Values estimated by a neural network for known or invented materials (not simulated directly)

Within ML-r²SCAN, PtNi4Ga in Cmmm is found to have a B_0 of 213 GPa.